Estimated by a model fitted to DFT

| Formula | Theory | Remark | Work of separation [J/m²] |
|---|---|---|---|
| film of Au (001) on C40-type TaSi<sub>2</sub> (0001) | ML-r²SCAN+rVV10 | this method has passed no lab check, and failed one on pairs that react | 3 |
| cubic NdB<sub>6</sub> (111) on a cubic TmAu (110) substrate | ML-r²SCAN+rVV10 | - | 2.2 |
| monoclinic TaAs<sub>2</sub> (10-1) on a hexagonal Pt<sub>2</sub>Si<sub>3</sub> (0001) substrate | ML-r²SCAN+rVV10 | - | 1.6 |
| orthorhombic SrZrO<sub>3</sub> (010) on a cubic BaS (100) substrate | ML-r²SCAN+rVV10 | - | 0.7 |
| tetragonal NbTe<sub>4</sub> (100) on a hexagonal PdTe (10-10) substrate | ML-r²SCAN+rVV10 | - | 0.4 |
| F-43m CuBr(110) on Pnma SrHfO3(001) | ML-r²SCAN+rVV10 | - | 1.1 |
| hexagonal Ti<sub>3</sub>AlC<sub>2</sub> (0001) on a cubic Pt (110) substrate | ML-r²SCAN+rVV10 | - | 5.8 |
| P4/nmm AcOCl(001) on Fm-3m SrS(100) | ML-r²SCAN+rVV10 | - | 0.7 |
| cubic BaSe (100) on a cubic Si (111) substrate | ML-r²SCAN+rVV10 | - | 1 |
| tetragonal Ni<sub>2</sub>B (101) on a tetragonal Ta<sub>2</sub>Si (101) substrate | ML-r²SCAN+rVV10 | - | 4.7 |
| W (110) (Pm-3n) on a tetragonal CuInSe<sub>2</sub> (110) substrate | ML-r²SCAN+rVV10 | this method failed a lab check: work of separation | 2.7 |
| trigonal Ta<sub>2</sub>N (10-10) on a monoclinic InNbO<sub>4</sub> (010) substrate | ML-r²SCAN+rVV10 | this method failed a lab check: work of separation | 3.2 |